The ML-estimated melting temperature T_m characteristic of Na2Cu is 480 K.

The ML-estimated melting temperature T_m characteristic of BaPbI₂Br₂ is 880 K.

The ML-estimated melting temperature T_m characteristic of ScI₃ is 970 K.